Values estimated by a neural network for possibly hypothetical materials:

With ML-r2SCAN+rVV10 with HSE06 band edges, we obtain for Fm-3m PbS(110) on I4/mmm K2MgH4(001) a valence band offset (PbS relative to K2MgH4) of 1.2 eV.
Calculations on I-42d CuGaS2(110) with a Fddd RuAl2(001) overlayer with ML-r2SCAN+rVV10 with HSE06 band edges yield a valence band offset (RuAl2 relative to CuGaS2) of 1.3 eV.